Surrogate-model predictions

At the estimated r2SCAN+rVV10 level, thorium(100) [Fm-3m] covered by hafnium dodecaboride (111) [Fm-3m] shows a work of separation W_sep of 4.46 J/m2.
According to estimated r2SCAN+rVV10, silicon(111) [Fd-3m] covered by diiridium phosphide (100) [Fm-3m] (remark: this method failed a lab check: work of separation) has a work of separation W_sep of 4.63 J/m2.
At the estimated r2SCAN+rVV10 level, beryllium telluride (110) [F-43m] covered by Pd₃B(001) [Pnma] (remark: this method failed a lab check: work of separation) shows a work of separation W_sep of 1.36 J/m2.
At the estimated r2SCAN+rVV10 level, CaPtO₃(110) [Cmcm] covered by CuBS₂(101) [I-42d] shows a work of separation W_sep of 1.65 J/m2.
According to estimated r2SCAN+rVV10, zinc tungstate (010) covered by hafnium(0001) (remark: this method failed a lab check: a work of adhesion's change between two substrates) has a work of separation W_sep of 2.77 J/m2.
At the estimated r2SCAN+rVV10 level, Pm-3m RuAl(111) on I-42d CuBSe2(110) (remark: this method failed a lab check: work of separation) shows a work of separation W_sep of 2.32 J/m2.
According to estimated r2SCAN+rVV10, P42/mnm RuO2(110) on P4/mbm RbAlF4(100) (remark: this method failed a lab check: work of separation) has a work of separation W_sep of 0.76 J/m2.
According to estimated r2SCAN+rVV10, copper gallium sulfide (101) [I-42d] covered by zinc germanium phosphide (101) [I-42d] has a work of separation W_sep of 1.08 J/m2.
At the estimated r2SCAN+rVV10 level, CuAu₃(100) [Pm-3m] covered by zirconium trialuminide (001) [I4/mmm] shows a work of separation W_sep of 3.81 J/m2.
According to estimated r2SCAN+rVV10, I4/mcm Hf2Si(101) on Pmc21 InGaN2(010) [wurtzite (10-10)] (remark: this method failed a lab check: work of separation) has a work of separation W_sep of 2.67 J/m2.
At the estimated r2SCAN+rVV10 level, P63/mmc Tb(10-10) on P63/mmc Pr(0001) shows a work of separation W_sep of 2.24 J/m2.
At the estimated r2SCAN+rVV10 level, nickel arsenide (10-11) [P6₃/mmc] covered by B₁₃C₂(01-12) [R-3m] shows a work of separation W_sep of 2.9 J/m2.
According to estimated r2SCAN+rVV10, RbLaS₂(10-14) [R-3m] covered by PtIn₂(110) [Fm-3m] (remark: this method failed a lab check: work of separation) has a work of separation W_sep of 0.7 J/m2.
At the estimated r2SCAN+rVV10 level, ScPt(110) [Pm-3m] covered by tungsten(111) [Im-3m] shows a work of separation W_sep of 3.57 J/m2.
At the estimated r2SCAN+rVV10 level, chromium aluminum carbide (0001) [P6₃/mmc] covered by TbHg(110) [Pm-3m] shows a work of separation W_sep of 3.37 J/m2.
According to estimated r2SCAN+rVV10, Ag₂BaGeS₄(001) [I-42m] covered by yttrium tetraboride (001) [P4/mbm] (remark: this method failed a lab check: work of separation) has a work of separation W_sep of 2.25 J/m2.
According to estimated r2SCAN+rVV10, YbPd(111) [Pm-3m] covered by PdCoO₂(0001) [R-3m] has a work of separation W_sep of 4.04 J/m2.
According to estimated r2SCAN+rVV10, cesium hexachloroplumbate(IV) (110) [Fm-3m] covered by cesium hexachlorostannate (110) [Fm-3m] has a work of separation W_sep of 0.33 J/m2.
At the estimated r2SCAN+rVV10 level, Pnma Ru2Si(010) on Pm-3m AuZn(100) shows a work of separation W_sep of 3.21 J/m2.
At the estimated r2SCAN+rVV10 level, Fddd Sc2S3(001) on F-43m AlSb(100) shows a work of separation W_sep of 0.85 J/m2.
At the estimated r2SCAN+rVV10 level, gallium phosphide (110) [F-43m] covered by CaAg(001) [Cmcm] (remark: this method failed a lab check: work of separation) shows a work of separation W_sep of 1.69 J/m2.
At the estimated r2SCAN+rVV10 level, Fd-3m YRh2(111) on R-3m PtTe(0001) shows a work of separation W_sep of 2.05 J/m2.
At the estimated r2SCAN+rVV10 level, carbon(111) [Fd-3m] covered by ZnPdF₆(0001) [R-3] shows a work of separation W_sep of 1.72 J/m2.
According to estimated r2SCAN+rVV10, Ce(001) on TiSi2(001) (C54 structure) (remark: this method has passed no lab check, and failed one on pairs that react) has a work of separation W_sep of 2.59 J/m2.
At the estimated r2SCAN+rVV10 level, sodium oxide (110) covered by cadmium(0001) (remark: this method failed a lab check: a work of adhesion's change between two substrates) shows a work of separation W_sep of 0.78 J/m2.
At the estimated r2SCAN+rVV10 level, zinc sulfide (100) [F-43m] covered by KSmS₂(10-14) [R-3m] shows a work of separation W_sep of 0.67 J/m2.
According to estimated r2SCAN+rVV10, Cmcm Y3Ge4(001) on Pnma SrRuO3(100) has a work of separation W_sep of 2.55 J/m2.
According to estimated r2SCAN+rVV10, NaRhO₂(0001) [R-3m] covered by zinc oxide (0001)A [P6₃mc] has a work of separation W_sep of 1.57 J/m2.
According to estimated r2SCAN+rVV10, Mg₃NF₃(100) [Pm-3m] covered by vanadium diboride (10-12) [P6/mmm] (remark: this method failed a lab check: work of separation) has a work of separation W_sep of 2.27 J/m2.
At the estimated r2SCAN+rVV10 level, P63/mmc AuSn(0001) on R-3m RbLaO2(0001) (remark: this method failed a lab check: work of separation) shows a work of separation W_sep of 0.69 J/m2.
According to estimated r2SCAN+rVV10, FeAl₆(001) [Cmcm] covered by yttrium dihydride (110) [Fm-3m] has a work of separation W_sep of 1.9 J/m2.
According to estimated r2SCAN+rVV10, zinc sulfide (0001)A [P6₃mc] covered by MgAu(111) [Pm-3m] (remark: this method failed a lab check: work of separation) has a work of separation W_sep of 1.4 J/m2.